NaLa4GaO8 (Cmmm), (131) surface | ML-r²SCAN | ionization energy 5.4 eV
K3TlAc2O6(1 0 0) (C2/m) | ML-GGA-PBEsol | ionization energy 3.4 eV
Ge3Mo2O12 (R-3), (0001) surface | ML-r²SCAN | ionization energy 8.8 eV
NH4VO2(SO4)·3H2O(1 0 -1) (P21) | ML-r2SCAN+rVV10 | ionization energy 7.1 eV
Tl2HfTe3(1 1 0) (C2) | ML-r²SCAN | ionization energy 4.5 eV
SnW2Se6(3 1 -1) (Pc) | ML-r²SCAN | ionization energy 5.1 eV
InS (P63/mmc), (30-31) surface | ML-r2SCAN+rVV10 | ionization energy 5.9 eV
Cs2HgSiSe4(1 1 0) (I-42m) | ML-r²SCAN | ionization energy 3.4 eV
Pb(N3)Cl(1 0 1) (P21/m) | ML-r2SCAN+D4 | ionization energy 6.7 eV
Rb2WO4(0 0 1) (P-1) | ML-r2SCAN+rVV10 | ionization energy 6.2 eV
Cs2HgTe2(1 5 1) (Cmmm) | ML-r2SCAN+rVV10 | ionization energy 4.1 eV
CdGaAl2SiN5(1 0 -2) (P21) | ML-r²SCAN | ionization energy 5.3 eV
Mg3Bi8PbSe16(1 0 3) (Imma) | ML-r2SCAN+rVV10 | ionization energy 5.1 eV
YSiB3O8 (R3m), (11-20) surface | ML-r²SCAN | ionization energy 7.1 eV
Mg4HfN4 (P63/m), (10-11) surface | ML-r²SCAN | ionization energy 3.8 eV
MgSrS2 (P-4m2), (001) surface | ML-r2SCAN+rVV10 | ionization energy 5.0 eV
InNbCl8(1 0 1) (Pnma) | ML-r2SCAN+rVV10 | ionization energy 8.0 eV
Cs8Hf3PbO12(0 2 1) (P21/c) | ML-r²SCAN | ionization energy 3.3 eV
CsHoBeTe3(0 1 0) (Cmcm) | ML-r2SCAN+rVV10 (remark: 4f levels left out) | ionization energy 2.6 eV
MgBe2N2(1 1 0) (Cmc21) | ML-r²SCAN | ionization energy 4.8 eV
WO3(0 0 1) (I-42d) | ML-r²SCAN | ionization energy 8.2 eV
Mg5As2Te2 (P-3m1), (10-12) surface | ML-r2SCAN+rVV10 | ionization energy 4.6 eV
ZrPaNi2Mo2O12(11-24) (P-31c) | ML-r²SCAN | ionization energy 5.2 eV
La2WO5(O2) (I4/mcm), (2 1 1) face | ML-r2SCAN+rVV10 | ionization energy 6.3 eV